A fitted model's guesses for materials that may not exist (not first-principles results)

Task: estimate the ML-r2SCAN+rVV10 result for CsCl in Cmcm.
Answer: vibrational free energy (600 K) -264 meV/atom

Task: estimate the ML-r2SCAN+rVV10 result for K2PtCl6 in Fm-3m.
Answer: vibrational free energy (600 K) -179 meV/atom

Task: estimate the ML-r2SCAN+U result for BaCa2CdO5 in Cc.
Answer: vibrational free energy (600 K) -95 meV/atom

Task: estimate the ML-r2SCAN+rVV10 result for Th3Pd2Pt4S12 in I41/a.
Answer: vibrational free energy (600 K) -136 meV/atom

Task: estimate the ML-r2SCAN+rVV10 result for AlAs2 in Pnma.
Answer: vibrational free energy (600 K) -131 meV/atom

Task: estimate the ML-r2SCAN+rVV10 result for BaSr2Ca2O5 in Imm2.
Answer: vibrational free energy (600 K) -105 meV/atom

Task: estimate the ML-r²SCAN result for ZrTi2Ag2TeMoO12 in R-3.
Answer: vibrational free energy (600 K) -68 meV/atom

Q: What does ML-r2SCAN+rVV10 give for BaMgSe2 in Pmmn?
A: The vibrational free energy (600 K) is -192 meV/atom.

Q: What does ML-r²SCAN give for BeSe in P42/mnm?
A: The vibrational free energy (600 K) is -72 meV/atom.

Q: What does ML-r²SCAN give for Nb2Li in P-31m?
A: The vibrational free energy (600 K) is -124 meV/atom.

Task: estimate the ML-r2SCAN+rVV10 result for Rb4NaGa3Hg8As8 in P-3m1.
Answer: vibrational free energy (600 K) -254 meV/atom

Q: What does ML-r²SCAN give for InAl11O17 in P63/mmc?
A: The vibrational free energy (600 K) is 8 meV/atom.

Task: estimate the ML-r²SCAN result for KTa4Ag3F24 in P3m1.
Answer: vibrational free energy (600 K) -126 meV/atom

Task: estimate the ML-r2SCAN+rVV10 result for CrSnGe3 in P21/m.
Answer: vibrational free energy (600 K) -171 meV/atom

Task: estimate the ML-r²SCAN result for Sr2GdSbO6 in P21/c.
Answer: vibrational free energy (600 K) -78 meV/atom

Task: estimate the ML-r2SCAN+U result for Zr2Sc2O7 in Fd-3m.
Answer: vibrational free energy (600 K) -52 meV/atom

Task: estimate the ML-r2SCAN+U result for ScV2O6 in P-1.
Answer: vibrational free energy (600 K) -23 meV/atom

Task: estimate the ML-r2SCAN+U result for Rb17Fe5O16 in Cm.
Answer: vibrational free energy (600 K) -157 meV/atom

Task: estimate the ML-r²SCAN result for Zn4CdF10 in I4/m.
Answer: vibrational free energy (600 K) -97 meV/atom

Q: What does ML-r2SCAN+U give for CaMoSnO6 in P42nm?
A: The vibrational free energy (600 K) is -42 meV/atom.

Q: What does ML-r²SCAN give for TlLiSO4 in Cm?
A: The vibrational free energy (600 K) is -66 meV/atom.

Task: estimate the ML-r2SCAN+U result for Fe2TeO6 in Pbcn.
Answer: vibrational free energy (600 K) -24 meV/atom

Task: estimate the ML-r²SCAN result for BaCu2CrSeS3 in P1.
Answer: vibrational free energy (600 K) -170 meV/atom

Task: estimate the ML-r²SCAN result for Nb2Mn3Al in P63/mmc.
Answer: vibrational free energy (600 K) -113 meV/atom

Task: estimate the ML-r²SCAN result for SnPdS3 in Cc.
Answer: vibrational free energy (600 K) -139 meV/atom

Task: estimate the ML-r2SCAN+U result for Fe2(TeO4)3 in P-3m1.
Answer: vibrational free energy (600 K) -32 meV/atom

Q: What does ML-r²SCAN give for CuZnSe2O8 in P-1?
A: The vibrational free energy (600 K) is -46 meV/atom.

Q: What does ML-r2SCAN+U give for CoPdPt2O6 in Cmmm?
A: The vibrational free energy (600 K) is -29 meV/atom.

Q: What does ML-r2SCAN+U give for Bi3FeO7 in P21?
A: The vibrational free energy (600 K) is -90 meV/atom.

Task: estimate the ML-r2SCAN+rVV10 result for AsPSe3 in C2.
Answer: vibrational free energy (600 K) -180 meV/atom

Task: estimate the ML-r²SCAN result for Ca2YNbCO8 in C2/c.
Answer: vibrational free energy (600 K) -30 meV/atom

Q: What does ML-r²SCAN give for Cu2CdGeS4 in I-42m?
A: The vibrational free energy (600 K) is -143 meV/atom.